Q: What does ML-r2SCAN give for V solute in Ir at 600 K?
A: The Gibbs free energy of grain boundary segregation is -0.14 eV.

Q: What does ML-r2SCAN give for NbN on InP(110)?
A: The γ_int is 0.72 J/m².